Surrogate-model predictions

Si (space group Fd-3m), Cd migration by the vacancy mechanism, diamond-cubic, on Si's site, paired with a vacancy of Si, charge -1; ML-estimated DFT-r2SCAN; migration barrier 1.56 eV
zinc blende GaAs, tungsten hopping between interstitial positions, +2 charge state; ML-predicted DFT-r2SCAN; migration barrier 1.33 eV